Machine-learning estimates for materials that may not exist (not calculations)

Compound  Theory  Remark  WF_eff [eV]
Mo₃Ta/SiO₂  ML-r²SCAN  a learned potential made the glass; this method failed a lab check  3.99
crystalline TaNb on amorphous HfSiO4 with 4.5 O/nm² between them  ML-r²SCAN  a learned potential made the glass; this method failed a lab check  4.22
crystalline MoRu on amorphous Al2O3 with 2 O/nm² between them  ML-r²SCAN  a learned potential made the glass; this method failed a lab check  4.57
crystalline NPt on amorphous Al2O3  ML-r²SCAN  a learned potential made the glass; this method failed a lab check  4.91
crystalline TlTaN₂/Al₂O₃, interfacial oxygen 4.5 nm⁻²  ML-r²SCAN  a learned potential made the glass; this method failed a lab check  4.89
crystalline W₃TaN₄/HfO₂, interfacial oxygen 7 nm⁻²  ML-r²SCAN  a learned potential made the glass; this method failed a lab check  5.16
crystalline V₃Al/ZrO₂  ML-r²SCAN  a learned potential made the glass; this method failed a lab check  3.75
NTi/ZrO₂  ML-r²SCAN  a learned potential made the glass; this method failed a lab check  3.65
crystalline ScRu on amorphous HfSiO4 with 2 O/nm² between them  ML-r²SCAN  a learned potential made the glass; this method failed a lab check  3.96
HfY on amorphous ZrO2  ML-r²SCAN  a learned potential made the glass; this method failed a lab check  3.60
PdAu/SiO₂  ML-r²SCAN  a learned potential made the glass; this method failed a lab check  4.95
Pb₃Mo/ZrO₂  ML-r²SCAN  a learned potential made the glass; this method failed a lab check  4.14
crystalline AuMo/Al₂O₃  ML-r²SCAN  a learned potential made the glass; this method failed a lab check  4.64
PdZn on amorphous ZrO2  ML-r²SCAN  a learned potential made the glass; this method failed a lab check  4.12
Zr₃Nb/Al₂O₃, interfacial oxygen 7 nm⁻²  ML-r²SCAN  a learned potential made the glass; this method failed a lab check  3.52
In₃Sn/SiO₂  ML-r²SCAN  a learned potential made the glass; this method failed a lab check  4.02
crystalline Ta₃Pb/HfSiO₄  ML-r²SCAN  a learned potential made the glass; this method failed a lab check  4.21
Ir₃Ba/Al₂O₃  ML-r²SCAN  a learned potential made the glass; this method failed a lab check  3.45
crystalline Sr on amorphous SiO2  ML-r²SCAN  a learned potential made the glass; this method failed a lab check  2.84
W3Sn on amorphous ZrO2  ML-r²SCAN  a learned potential made the glass; this method failed a lab check  4.30
crystalline Zr3TaC4 on amorphous Al2O3  ML-r²SCAN  a learned potential made the glass; this method failed a lab check  4.02
crystalline Mo₃Pd/HfO₂, interfacial oxygen 4.5 nm⁻²  ML-r²SCAN  a learned potential made the glass; this method failed a lab check  4.51
Ir₃Al/Al₂O₃, interfacial oxygen 4.5 nm⁻²  ML-r²SCAN  a learned potential made the glass; this method failed a lab check  5.14
crystalline Ir₃Au/Al₂O₃  ML-r²SCAN  a learned potential made the glass; this method failed a lab check  5.39
crystalline Ta3YC4 on amorphous Al2O3  ML-r²SCAN  a learned potential made the glass; this method failed a lab check  3.73
OsZr/ZrO₂  ML-r²SCAN  a learned potential made the glass; this method failed a lab check  3.75
Re₃Ag/HfO₂  ML-r²SCAN  a learned potential made the glass; this method failed a lab check  4.02
Rh₃Sc/ZrO₂  ML-r²SCAN  a learned potential made the glass; this method failed a lab check  4.25
crystalline Sc₃TiN₄/Al₂O₃, interfacial oxygen 4.5 nm⁻²  ML-r²SCAN  a learned potential made the glass; this method failed a lab check  4.54
Ir₃In/ZrO₂  ML-r²SCAN  a learned potential made the glass; this method failed a lab check  4.38
AuIr/ZrO₂  ML-r²SCAN  a learned potential made the glass; this method failed a lab check  4.80
crystalline Mo₃NbC₄/HfO₂  ML-r²SCAN  a learned potential made the glass; this method failed a lab check  4.31